ML estimates for known or invented materials (not simulated directly):

formula & space group & theory & shear modulus [GPa] \\
\hline
Co5Fe5In2Mg4B4 & P4/mbm, #127 & ML-r2SCAN & 69 \\
Zn12Si12O37 & P1, #1 & ML-r2SCAN+U & 35.0 \\